SiLuON glass (24.6 at.% Si, 13.8 at.% Lu, 45 at.% O and 16.6 at.% N) was studied in ML-r²SCAN+rVV10 (remark: a learned potential made the glass), where its mass density ρ_m equals 5.12 g/cm^3.